# Surrogate-model predictions for known or invented materials

We ran ML-r2SCAN+rVV10 shifted to the HSE06 gap on Sr3Al2Sb4 [Pnma] and found that its efficiency of an ideal solar cell 0.5 μm thick by direct absorption is 20.0 %. We ran ML-r2SCAN+rVV10 shifted to the HSE06 gap on K3BBi2 [Ibam] and found that its efficiency of an ideal solar cell 0.5 μm thick by direct absorption is 23.4 %. When BaC(BO3)2 [R-3] is calculated with ML-r2SCAN shifted to the HSE06 gap, the efficiency of an ideal solar cell 0.5 μm thick by direct absorption is 0.0 %. We ran ML-r2SCAN shifted to the HSE06 gap on KScNbTe3O [P1] and found that its efficiency of an ideal solar cell 0.5 μm thick by direct absorption is 23.6 %. When La2(Br2O6)(BrO3)4 [P2_1/c] is calculated with ML-r2SCAN shifted to the HSE06 gap, the efficiency of an ideal solar cell 0.5 μm thick by direct absorption is 0.0 %. When Fr2NpF6 [P-3m1] is calculated with ML-r2SCAN shifted to the HSE06 gap, the efficiency of an ideal solar cell 0.5 μm thick by direct absorption is 0.1 %. We ran ML-r2SCAN+rVV10 shifted to the HSE06 gap on SiMo2Te6 [P-6m2] and found that its efficiency of an ideal solar cell 0.5 μm thick by direct absorption is 26.0 %. We ran ML-r2SCAN+rVV10 shifted to the HSE06 gap on TcBr6 [Pnma] and found that its efficiency of an ideal solar cell 0.5 μm thick by direct absorption is 27.3 %. When MgSeO4 [Cmcm] is calculated with ML-r2SCAN shifted to the HSE06 gap, the efficiency of an ideal solar cell 0.5 μm thick by direct absorption is 0.0 %. When Y3AuS6 [P-1] is calculated with ML-r2SCAN shifted to the HSE06 gap, the efficiency of an ideal solar cell 0.5 μm thick by direct absorption is 24.6 %. When InSbF4 [Pmn21] is calculated with ML-r2SCAN+U shifted to the HSE06 gap, the efficiency of an ideal solar cell 0.5 μm thick by direct absorption is 0.2 %. When AcGaAlH [P3m1] is calculated with ML-r2SCAN shifted to the HSE06 gap, the efficiency of an ideal solar cell 0.5 μm thick by direct absorption is 10.1 %. We ran ML-r2SCAN+rVV10 shifted to the HSE06 gap on CsRbNaInCl6 [P2_1/c] and found that its efficiency of an ideal solar cell 0.5 μm thick by direct absorption is 0.0 %. When NaCuZnS2 [P3m1] is calculated with ML-r2SCAN shifted to the HSE06 gap, the efficiency of an ideal solar cell 0.5 μm thick by direct absorption is 19.9 %. When C22H32ZnN12O10 [Cm] is calculated with ML-r2SCAN+rVV10 shifted to the HSE06 gap, the efficiency of an ideal solar cell 0.5 μm thick by direct absorption is 0.0 %. When C14H8F5O3PS [P-1] is calculated with ML-r2SCAN+rVV10 shifted to the HSE06 gap, the efficiency of an ideal solar cell 0.5 μm thick by direct absorption is 0.0 %. When Ca3InAs3 [Pnma] is calculated with ML-r2SCAN shifted to the HSE06 gap + SOC, the efficiency of an ideal solar cell 0.5 μm thick by direct absorption is 22.6 %. We ran ML-r2SCAN+U shifted to the HSE06 gap on Ag2UBr6 [C2/m] and found that its efficiency of an ideal solar cell 0.5 μm thick by direct absorption is 3.7 %. We ran ML-r2SCAN shifted to the HSE06 gap on Nb2Al2As2Pb2O15 [P2_1] and found that its efficiency of an ideal solar cell 0.5 μm thick by direct absorption is 0.0 %. We ran ML-r2SCAN+rVV10 shifted to the HSE06 gap on ZnGeSb2 [I-42d] and found that its efficiency of an ideal solar cell 0.5 μm thick by direct absorption is 13.4 %. When Cs2HgGeTe4 [I-42m] is calculated with ML-r2SCAN shifted to the HSE06 gap, the efficiency of an ideal solar cell 0.5 μm thick by direct absorption is 15.8 %. We ran ML-r2SCAN+rVV10 shifted to the HSE06 gap on Ga2TeS2 [I41md] and found that its efficiency of an ideal solar cell 0.5 μm thick by direct absorption is 3.4 %. When Yb2OsH6 [Fm-3m] is calculated with ML-r2SCAN shifted to the HSE06 gap, the efficiency of an ideal solar cell 0.5 μm thick by direct absorption is 17.0 %. We ran ML-r2SCAN shifted to the HSE06 gap on LiMgCl3 [R-3] and found that its efficiency of an ideal solar cell 0.5 μm thick by direct absorption is 0.0 %. We ran ML-r2SCAN+rVV10 shifted to the HSE06 gap on C20K24Mo2S2O8 [P-1] and found that its efficiency of an ideal solar cell 0.5 μm thick by direct absorption is 8.1 %. We ran ML-r2SCAN+rVV10 shifted to the HSE06 gap on Na3CaMn2V3Cl24 [Ama2] and found that its efficiency of an ideal solar cell 0.5 μm thick by direct absorption is 24.0 %. When Sr5Mn3O12F [P6_3/m] is calculated with ML-r2SCAN+U shifted to the HSE06 gap, the efficiency of an ideal solar cell 0.5 μm thick by direct absorption is 0.4 %. When Sc(SeO3)Cl [Pnma] is calculated with ML-r2SCAN+rVV10 shifted to the HSE06 gap, the efficiency of an ideal solar cell 0.5 μm thick by direct absorption is 0.0 %. We ran ML-r2SCAN+U+rVV10 shifted to the HSE06 gap on NiSnCl6 [P-31c] and found that its efficiency of an ideal solar cell 0.5 μm thick by direct absorption is 0.0 %. We ran ML-r2SCAN shifted to the HSE06 gap on Sr3Al3N5 [P-1] and found that its efficiency of an ideal solar cell 0.5 μm thick by direct absorption is 1.0 %. We ran ML-r2SCAN shifted to the HSE06 gap on Nb2P4O15 [P-1] and found that its efficiency of an ideal solar cell 0.5 μm thick by direct absorption is 0.0 %. We ran ML-r2SCAN+rVV10 shifted to the HSE06 gap on BeAl2Ge2As4 [Pc] and found that its efficiency of an ideal solar cell 0.5 μm thick by direct absorption is 18.0 %.